KNiInF6 (P-31c)
functional: ML-r²SCAN+U
conduction-band effective mass: 0.7 m_0

AlZnNaS₃ (Pmn2₁)
functional: ML-r2SCAN
conduction-band effective mass: 0.3 m_0

AsNaB₃S₆ (Cc)
functional: ML-r2SCAN
conduction-band effective mass: 4 m_0

Al₃Dy₅O₁₂ (Ia3̄d)
functional: ML-r2SCAN
conduction-band effective mass: 0.6 m_0

Al₃K₃Si₆H₂₄N₂₀ (C222₁)
functional: ML-r2SCAN
conduction-band effective mass: 0.5 m_0

Pb₂Zr₂Br₃F₉ (P1̄)
functional: ML-r²SCAN+rVV10
conduction-band effective mass: 2.7 m_0

PuLaAg₂Se₄ (P2/m)
functional: ML-r2SCAN
conduction-band effective mass: 13 m_0

V₇BiSr₁₂O₃₂ (P1)
functional: ML-r2SCAN
conduction-band effective mass: 8 m_0